Within ML-r2SCAN+rVV10, trigonal discandium carbide (0001)/high-temperature hexagonal barium aluminate (0001) (remark: this method failed a lab check) is found to have a separation work of 2.15 J m-2.
Within ML-DFT-r2SCAN, Au3Bi on amorphous HfO2 (remark: a learned potential made the glass; this method failed a lab check) is found to have an effective work function (EWF) of 4.39 eV.